Estimated by a model fitted to DFT

[surrogate r²SCAN+rVV10] Pm-3m Ni3Si(100) on Cmc21 Bi2SiO5(100) (remark: this method failed a lab check: work of separation): work of separation (WoS) = 2.08 J m⁻²
[surrogate r²SCAN+rVV10] Pm-3m TbZn(110) deposited on I4/mmm ZrH2(101): work of separation (WoS) = 2.05 J m⁻²
[surrogate r²SCAN+rVV10] P-6m2 NbN(10-10) deposited on P6_3/mmc Ti2AlN(0001): work of separation (WoS) = 4.97 J m⁻²
[surrogate r²SCAN+rVV10] I-4 Ni3P(100) deposited on Fm-3m VH2(110): work of separation (WoS) = 3.18 J m⁻²
[surrogate r²SCAN+rVV10] Pm-3m YbHg(110) deposited on Fm-3m ScB12(110): work of separation (WoS) = 2.88 J m⁻²
[surrogate r²SCAN+rVV10] C2/c Ta2O5(100) on P21/c Bi2O3(010): work of separation (WoS) = 0.65 J m⁻²
[surrogate r²SCAN+rVV10] Fd-3m LaRu2(111) deposited on R-3m HgIn(10-14): work of separation (WoS) = 2.34 J m⁻²
[surrogate r²SCAN+rVV10] CuZn(110) on TiB(210) (remark: this method has passed no lab check, and failed one on pairs that react): interfacial cleavage energy = 3.37 J m⁻²
[surrogate r²SCAN+rVV10] F-43m InSb(110) deposited on Pnma GeSe(100): work of separation (WoS) = 0.29 J m⁻²
[surrogate r²SCAN+rVV10] P-6m2 MoC(10-10) deposited on P6_3/mmc LiNbO2(0001) (remark: this method failed a lab check: work of separation): work of separation (WoS) = 1.32 J m⁻²
[surrogate r²SCAN+rVV10] Fm-3m LaMg3(110) deposited on I4/mmm Sr2ZnN2(001) (remark: this method failed a lab check: work of separation): work of separation (WoS) = 1.03 J m⁻²
[surrogate r²SCAN+rVV10] P6_3/mmc Hf2S(10-12) deposited on P6_222 NbGe2(0001): work of separation (WoS) = 3.39 J m⁻²
[surrogate r²SCAN+rVV10] P2_1/c MoO2(10-1) deposited on P-62m Pd2Ge(11-21): work of separation (WoS) = 1.25 J m⁻²
[surrogate r²SCAN+rVV10] Pm-3m VTc(100) deposited on P-3m1 SnSe2(0001) (remark: this method failed a lab check: work of separation): work of separation (WoS) = 3.72 J m⁻²
[surrogate r²SCAN+rVV10] P63/mmc PtSn(10-11) on Pnma PtGe(001): work of separation (WoS) = 2.3 J m⁻²
[surrogate r²SCAN+rVV10] Pm-3m AuZn(110) on Fm-3m LaS(100): work of separation (WoS) = 1.59 J m⁻²
[surrogate r²SCAN+rVV10] P-3m1 HfTe2(0001) deposited on C2/m TaAs2(10-1): work of separation (WoS) = 0.33 J m⁻²
[surrogate r²SCAN+rVV10] P4/mmm TiAlN2(001) [rock salt (100)] on Fm-3m ScSe(100): work of separation (WoS) = 0.93 J m⁻²
[surrogate r²SCAN+rVV10] R-3m Pt2Te3(0001) deposited on Cmcm TiSi2(010): work of separation (WoS) = 1.55 J m⁻²
[surrogate r²SCAN+rVV10] Fm-3m NbC(100) deposited on P4_132 Mo3Al2C(100): work of separation (WoS) = 3.19 J m⁻²
[surrogate r²SCAN+rVV10] Pbam Ru5Si3(010) on Fd-3m Ge(100) (remark: this method failed a lab check: work of separation): work of separation (WoS) = 3.41 J m⁻²
[surrogate r²SCAN+rVV10] Fm-3m TiC(100) on Fm-3m Pt(100): work of separation (WoS) = 3.78 J m⁻²
[surrogate r²SCAN+rVV10] Cmcm ZrSi2(021) deposited on Pm-3m NdCd(110): work of separation (WoS) = 2.29 J m⁻²
[surrogate r²SCAN+rVV10] Cmcm YGe(010) deposited on P4_2/mnm TiO2(100) (remark: this method failed a lab check: work of separation): work of separation (WoS) = 1.69 J m⁻²